ScMg2Ag (I4/mmm) by ML-DFT (r2SCAN) (remark: probably metallic, and in good metals electrons carry most of the heat) → κ_min 0.76 W/m·K
Ba2Au2GaSn3 (Cm) by ML-DFT (r2SCAN) (remark: probably metallic, and in good metals electrons carry most of the heat) → κ_min 0.39 W/m·K
Ba2Si3Ni21Pt3 (P1) by ML-DFT (r2SCAN) (remark: probably metallic, and in good metals electrons carry most of the heat) → κ_min 1.0 W/m·K
Y2Pt6Sn (C2/m) by ML-DFT (r2SCAN) (remark: probably metallic, and in good metals electrons carry most of the heat) → κ_min 0.61 W/m·K
CaAg2Mg3 (P4/mmm) by ML-DFT (r2SCAN) (remark: probably metallic, and in good metals electrons carry most of the heat) → κ_min 0.61 W/m·K
TiZn4Ga2 (P-1) by ML-DFT (r2SCAN) (remark: probably metallic, and in good metals electrons carry most of the heat) → κ_min 0.8 W/m·K
Ca3Mg12SiSe18 (Cm) by ML-r2SCAN+rVV10 → κ_min 0.64 W/m·K
Y4Ag3C5 (Cm) by ML-DFT (r2SCAN) (remark: probably metallic, and in good metals electrons carry most of the heat) → κ_min 0.9 W/m·K
Rh5MgGa4 (P4/mmm) by ML-DFT (r2SCAN) (remark: probably metallic, and in good metals electrons carry most of the heat) → κ_min 1.1 W/m·K
Sb2TeSe2 (P21/c) by ML-r2SCAN+rVV10 → κ_min 0.31 W/m·K
BeNiSiO4 (Cmcm) by ML-r2SCAN+U → κ_min 2.3 W/m·K
CuAl2SbO6 (P1) by ML-r2SCAN+rVV10 → κ_min 1.7 W/m·K
Ba10As5Pd3Pt (Cmc21) by ML-r2SCAN+rVV10 (remark: probably metallic, and in good metals electrons carry most of the heat) → κ_min 0.34 W/m·K
CaLa2Al6 (P6/mmm) by ML-DFT (r2SCAN) (remark: probably metallic, and in good metals electrons carry most of the heat) → κ_min 0.9 W/m·K
Ba2Sr3Ga7 (P-62m) by ML-DFT (r2SCAN) (remark: probably metallic, and in good metals electrons carry most of the heat) → κ_min 0.47 W/m·K
CGe (P63mc) by ML-DFT (r2SCAN) → κ_min 1.9 W/m·K
LaSc2Ga4 (Im-3m) by ML-DFT (r2SCAN) (remark: probably metallic, and in good metals electrons carry most of the heat) → κ_min 0.71 W/m·K
Sc4NiAu3 (P4/mmm) by ML-DFT (r2SCAN) (remark: probably metallic, and in good metals electrons carry most of the heat) → κ_min 0.67 W/m·K
La2Mg3Mn3Sn5Pd10 (P4/mmm) by ML-DFT (r2SCAN) (remark: probably metallic, and in good metals electrons carry most of the heat) → κ_min 0.64 W/m·K
La2YO3 (P-3m1) by ML-DFT (r2SCAN) (remark: probably metallic, and in good metals electrons carry most of the heat) → κ_min 1.1 W/m·K
La2NiSi3 (P6/mmm) by ML-DFT (r2SCAN) (remark: probably metallic, and in good metals electrons carry most of the heat) → κ_min 0.9 W/m·K
Sr3Rh4Bi4 (I-43m) by ML-DFT (r2SCAN) (remark: probably metallic, and in good metals electrons carry most of the heat) → κ_min 0.43 W/m·K
Ba2Ir3AuSn4 (P-4m2) by ML-DFT (r2SCAN) (remark: probably metallic, and in good metals electrons carry most of the heat) → κ_min 0.40 W/m·K
C4H20FO4As (I4_1/a) by ML-r2SCAN+rVV10 → κ_min 1.1 W/m·K